Output of a DFT surrogate for materials that may not exist

formula; space group; method; electron effective mass [m_e]
tetragonal Na4IF2Cl; No. 121; ML-r2SCAN+rVV10; 0.41
Li2Pt(SbO3)6; R-3; ML-r2SCAN meta-GGA; 0.50
ZnAs2B28; P1; ML-r2SCAN meta-GGA; 0.68
YVS4; P-1; ML-r2SCAN+rVV10; 2.44
triclinic C22H26N4O4; No. 2; ML-r2SCAN+rVV10; 6.1
tetragonal Ca2CdWO6; No. 87; ML-r2SCAN meta-GGA; 1.91
triclinic Li2Ag4As6O18·2H2O; No. 2; ML-r2SCAN meta-GGA; 0.45
tetragonal LaInSi4O10; No. 130; ML-r2SCAN+U; 1.18